Estimated by a model fitted to DFT

Calculations on P63/mmc Tl(0001) on Im-3m Li(110) with ML-r²SCAN+rVV10 yield an ideal work of separation (W_sep) of 1.18 J m-2. With ML-r²SCAN+rVV10, we obtain for NbB(010) on a Nb(110) substrate an ideal work of separation (W_sep) of 4.39 J m-2. With ML-r²SCAN+rVV10, we obtain for Pnma Co2Si(100) on P4/mbm RbAlF4(111) (remark: this method failed a lab check: work of separation) an ideal work of separation (W_sep) of 0.83 J m-2. With ML-r²SCAN+rVV10, we obtain for BaAg5(11-21) on a Ti2O3(11-20) substrate an ideal work of separation (W_sep) of 0.94 J m-2. Calculations on NbC(100) on a Bi(0001) substrate with ML-r²SCAN+rVV10 yield an ideal work of separation (W_sep) of 0.7 J m-2. With ML-r²SCAN+rVV10, we obtain for SiTe2(0001) on a Rb2Se3(110) substrate (remark: this method failed a lab check: work of separation) an ideal work of separation (W_sep) of 0.3 J m-2. With ML-r²SCAN+rVV10, we obtain for TiGa3(101) on a Mo2C(111) substrate an ideal work of separation (W_sep) of 4.01 J m-2. Calculations on Fm-3m BaF2(111) on R-3m KPrO2(0001) with ML-r²SCAN+rVV10 yield an ideal work of separation (W_sep) of 0.23 J m-2. Calculations on WN(0001) on a ZrS(001) substrate with ML-r²SCAN+rVV10 yield an ideal work of separation (W_sep) of 3.24 J m-2. With ML-r²SCAN+rVV10, we obtain for Pm-3m TbHg(110) on Pnma BaI2(001) (remark: this method failed a lab check: work of separation) an ideal work of separation (W_sep) of 0.72 J m-2. Calculations on CuS2(100) on a Ti(10-10) substrate with ML-r²SCAN+rVV10 yield an ideal work of separation (W_sep) of 5.65 J m-2. Calculations on ZnCN2(110) on an InGaN2(100) [wurtzite (11-20)] substrate with ML-r²SCAN+rVV10 yield an ideal work of separation (W_sep) of 1.11 J m-2. With ML-r²SCAN+rVV10, we obtain for R-3c Ni3C(01-12) on R-3m Bi(01-12) an ideal work of separation (W_sep) of 2.44 J m-2. With ML-r²SCAN+rVV10, we obtain for Ibam Ti6Ge5(010) on P4/mmm NbIr(100) an ideal work of separation (W_sep) of 4.17 J m-2. Calculations on NaHoS2(0001) on a GaAs(111)B substrate with ML-r²SCAN+rVV10 yield an ideal work of separation (W_sep) of 0.81 J m-2. With ML-r²SCAN+rVV10, we obtain for MnPd(001) on an InP(110) substrate (remark: this method failed a lab check: work of separation) an ideal work of separation (W_sep) of 2.39 J m-2.